Surrogate-model predictions

Q: What does surrogate HSE06 give for Pt on C's site next to Sc on Si's site in zinc-blende SiC?
A: The defect-pair binding energy for Pt_C(+2) + Sc_Si(-1) → Pt_C–Sc_Si(+1) is 1.94 eV.

Task: estimate the surrogate HSE06 result for one Al atom in place of a host Si atom as a nearest neighbour of an empty Si lattice site in silicon.
Answer: binding energy (positive if they attract) (between neutral defects) 1.76 eV

Q: What does estimated HSE06 give for Li occupying one Ga site as a nearest neighbour of W occupying one Ga site in β-Ga2O3 in C2/m?
A: The binding energy with pair and constituents neutral is 4.88 eV.

Q: What does estimated HSE06 give for an extra Be atom between lattice sites and a single C atom replacing O on neighbouring sites in monoclinic HfO2?
A: The stabilization energy of the pair in C_O(-2) + Be_i(+2) → C_O–Be_i(0) is 2.5 eV.

Q: What does ML-estimated HSE06 give for substitutional Si on the Zn site and interstitial Na on neighbouring sites in wurtzite ZnO in P63mc?
A: The binding energy (positive if they attract) (Si_Zn(+2) + Na_i(+1) → Si_Zn–Na_i(+3)) is -1.04 eV.

Q: What does ML-predicted HSE06 give for the Ga_Al-N_O pair in corundum (Al2O3)?
A: The binding energy (positive if they attract) (between neutral defects) is 0.15 eV.

Q: What does ML-predicted HSE06 give for the Be_Ga-Mn_i complex in wurtzite GaN?
A: The complex binding energy, Be_Ga(-1) + Mn_i(0) → Be_Ga–Mn_i(-1) is 0.7 eV.

Q: What does ML-estimated HSE06 give for the nearest-neighbour pair of Li occupying one Si site and a single F atom replacing O in alpha-quartz SiO2?
A: The binding energy (positive if they attract) (between neutral defects) is 6.73 eV.

Q: What does estimated HSE06 give for F on O's site next to interstitial Na in bixbyite In2O3?
A: The energy gain upon F_O(+1) + Na_i(+1) → F_O–Na_i(+2) is -0.33 eV.

Task: estimate the surrogate HSE06 result for the nearest-neighbour configuration of substitutional Y on the Ga site and one Al atom in place of a host Ga atom in zinc-blende GaAs in F-43m.
Answer: stabilization energy of the pair in Al_Ga(0) + Y_Ga(0) → Al_Ga–Y_Ga(0) 0.01 eV

Q: What does ML-HSE06 give for one Mg atom in place of a host Ge atom adjacent to Sn occupying one Ge site in quartz-type GeO2?
A: The fixed-charge binding energy (q = +2) is 0.5 eV.

Q: What does ML-HSE06 give for the first-neighbour pair formed by Ca occupying one Hf site and the W_Zr substitutional defect in HfZrO4 in Pc (an ordered alloy)?
A: The Fermi-level-dependent binding energy at the host's own trapped hole's level is 0.37 eV.